These calculated values have been blurred a little, so none is exact.

For the impurity segregation energy (interface minus bulk Si0.5Ge0.5) of Si0.5Ge0.5 on (110) Si with In substitution for either Ge or Si at the interface (at a coverage of 0.6 × 10¹⁴ atoms cm⁻²) (remark: the alloy is an ordered stand-in), approximate r2SCAN yields about 0.1 eV.
For cubic SiGe (110) on a SiC (110) [F-43m] substrate, the approximate r2SCAN+rVV10 with HSE06 band edges conduction-band edge of SiGe above that of SiC is 1.07 eV.
We consider a solid solution of silver in ruthenium at a temperature of 550 K, for which the approximate r2SCAN E_seg,min is about -1.10 eV.
Question: For the vacancy–Cl complex (Va_Se–Cl_Se) in zincblende ZnSe (remark: the host may rearrange around Cl_Se–v_Se(0); the host may rearrange around Cl_Se–v_Se(-1)), what is the metastable transition level ε(0/-1) measured down from the CBM in approximate HSE06? Answer: about 0.15 eV.
Checked the approximate r2SCAN impurity-vacancy binding energy (positive for attraction) for the Zn–vacancy pair moving on the Ti sublattice in hcp Ti and got about 0.07 eV.
Within approximate r2SCAN (VASP, relaxed), the ΔΦBn for Ga for Si in plane 3 (site 1, with 2 Ge and 2 Si as neighbours) at a contact of amorphous Ti0.50(Si,Ge)0.50 on Si0.5Ge0.5, sample 10 comes to 0.2 eV.
